Rough figures, taken from calculations and perturbed at random

| crystal | space group | system | method | result |
|---|---|---|---|---|
| monoclinic HfO2 | P21/c | substitutional Nb on the Hf sublattice | approximate HSE06 | 0/-1 thermodynamic level (from VBM) 4.33 eV |
| sapphire (Al2O3) | - | Y replacing an Al atom next to Zn at an Al site | approximate HSE06 | binding energy, neutral complex from neutral partners 0.29 eV |